Calculated results with some random noise added

approximate HSE06 hybrid DFT predicts that the complex formed by a Si antisite on the Hf site and a Si antisite on the Hf site in zircon-type hafnium silicate has a complex binding energy (energy cost of separating the pair) for (Si$_{Hf}$–Si$_{Hf}$)$^{2+}$ from Si$_{Hf}^{+}$ + Si$_{Hf}^{+}$ of 1.86 eV.

approximate HSE06 hybrid DFT predicts that the complex formed by Ga-site Fe and O-site Cl in β-gallium oxide (C2/m, No. 12) has a complex binding energy (energy cost of separating the pair) for Fermi level at the host's own trapped hole's level of 0.09 eV.

approximate HSE06 hybrid DFT predicts that the complex formed by a H interstitial and Zr-site Nb in baddeleyite (zirconia) has a complex binding energy (energy cost of separating the pair) for (Nb$_{Zr}$–H$_{i}$)$^{0}$ from Nb$_{Zr}^{+}$ + H$_{i}^{-}$ of 0.69 eV.

approximate HSE06 hybrid DFT predicts that the complex formed by substitutional O and substitutional Al in carbon (C) (Fd$\bar{3}$m, No. 227) has a complex binding energy (energy cost of separating the pair) for (Al$_{C}$–O$_{C}$)$^{0}$ from Al$_{C}^{-}$ + O$_{C}^{+}$ of 4.54 eV.